Surrogate-model predictions

[ML-predicted HSE06] m-HfO2, Zr(Hf)–Nb(Hf) (remark: shallow levels aren't counted): donor level (+/0) above Ev = 3.75 eV